Estimates, from a fitted model

Worth remembering: P63/m Rb0.4K1.6Mn3V2CO11 has an ML-estimated volume per atom V₀ of 15.00 Å³/atom. Worth remembering: MgLi₂SO₅ has an ML-estimated volume per atom V₀ of 10.28 Å³/atom. Worth remembering: EuBNi4 has an ML-estimated volume per atom V₀ of 12.73 Å³/atom. Worth remembering: H₆Cl₂NC₁₆F₆ has an ML-estimated volume per atom V₀ of 12.09 Å³/atom.